Surrogate-model predictions

Task: estimate the ML-predicted r²SCAN+rVV10 result for P63mc InN(0001)A on P-3m1 MgI2(0001).
Answer: work of separation 0.27 J m-2

Q: What does ML-predicted r²SCAN+rVV10 give for C2/c Cu6Sn5(100) on Pm-3m LaPd3(110)?
A: The work of separation is 2.81 J m-2.

Q: What does ML-predicted r²SCAN+rVV10 give for orthorhombic NiSi (111) on hcp Er (0001)?
A: The work of separation is 3.85 J m-2.

Task: estimate the ML-predicted r²SCAN+rVV10 result for C49 HfGe2 (010) on hexagonal LaCu2 (10-10).
Answer: work of separation 2.88 J m-2

Q: What does ML-predicted r²SCAN+rVV10 give for cubic PdCu3 (100) on cubic MgS (100) (remark: this method failed a lab check: work of separation)?
A: The work of separation is 1.14 J m-2.

Task: estimate the ML-predicted r²SCAN+rVV10 result for hexagonal Cr2AlC (0001) on body-centered cubic Ra (110).
Answer: work of separation 1.71 J m-2

Task: estimate the ML-predicted r²SCAN+rVV10 result for cubic LaNi2 (100) on orthorhombic CuTe (001).
Answer: work of separation 1.64 J m-2

Q: What does ML-predicted r²SCAN+rVV10 give for Fm-3m Na2S(111) on R-3m RbSmO2(10-14)?
A: The work of separation is 0.5 J m-2.

Q: What does ML-predicted r²SCAN+rVV10 give for body-centered cubic W (110) on cubic PrN (100) (remark: this method failed a lab check: work of separation)?
A: The work of separation is 2.46 J m-2.

Q: What does ML-predicted r²SCAN+rVV10 give for cubic ScPt3 (110) on hexagonal V2AlC (0001)?
A: The work of separation is 5.2 J m-2.

Task: estimate the ML-predicted r²SCAN+rVV10 result for cubic ScSe (100) on hexagonal GaN (10-10) (remark: this method failed a lab check: work of separation).
Answer: work of separation 1.6 J m-2

Q: What does ML-predicted r²SCAN+rVV10 give for hexagonal Ti (10-10) on hexagonal BN (0001) (remark: this method failed a lab check: work of separation)?
A: The work of separation is 0.83 J m-2.